Neural-network predictions for possibly hypothetical materials (not first-principles results)

With ML-r2SCAN+rVV10 with HSE06 band edges, we obtain for SrMg2Sb2 (0001) on a CaO2 (001) substrate a valence band offset (SrMg2Sb2 relative to CaO2) of 2.63 eV.
Calculations on hexagonal MoTe2 (0001) on a SiGe (110) substrate with ML-r2SCAN+rVV10 with HSE06 band edges yield a valence band offset (MoTe2 relative to SiGe) of -0.35 eV.
With ML-r2SCAN+rVV10 with HSE06 band edges, we obtain for I41/amd Mg2NF(001) on Amm2 KNbO3(100) a valence band offset (Mg2NF relative to KNbO3) of 2.20 eV.
Calculations on cubic La2O3 (110) on a ScAlN2 (110) [wurtzite (10-10)] substrate with ML-r2SCAN+rVV10 with HSE06 band edges yield a valence band offset (La2O3 relative to ScAlN2) of -1.36 eV.